# ML estimates for real and hypothetical materials (not first-principles results)

Sc3Co3Zn8 (Immm); ML-r²SCAN; plasma energy ħω_p 3.34 eV
Ti4WCo5 (P4/mmm); an ML model of the bands' velocities (r2SCAN, with PBEsol's spin-orbit correction); intraband plasma energy at the r2SCAN level 3.58 eV
Ca2Ta3Fe (P-6m2); ML-r²SCAN; plasma energy ħω_p 3.07 eV
V4Fe4NiPt7 (Pmmn); ML-r²SCAN; plasma energy ħω_p 3.34 eV
ScGaTi2As2 (I4mm); ML-r²SCAN; plasma energy ħω_p 2.89 eV
ScVAl (Imma); ML-r²SCAN; plasma energy ħω_p 2.49 eV
V4Al2CN (P-3m1); ML-r²SCAN; plasma energy ħω_p 3.53 eV
VCr2Ga (P4_2/mmc); ML-r²SCAN; plasma energy ħω_p 2.51 eV